Surrogate-model predictions

| formula | functional | remark | W<sub>sep</sub> [J/m2] |
|---|---|---|---|
| film of TiAl<sub>3</sub>(112) (I4/mmm) on KAuO<sub>2</sub>(010) (Pmmm) | estimated r²SCAN+rVV10 | this method failed a lab check: work of separation | 0.3 |
| film of ScAl<sub>3</sub>(111) (Pm-3m) on FeNi<sub>3</sub>(111) (Pm-3m) | estimated r²SCAN+rVV10 | - | 3.8 |
| Pmmn Cu3Ge(100) on Fm-3m YB12(111) | estimated r²SCAN+rVV10 | - | 3.5 |
| Pm-3m NiAl(110) on Pm-3m BaSnO3(100) | estimated r²SCAN+rVV10 | this method failed a lab check: work of separation | 2.1 |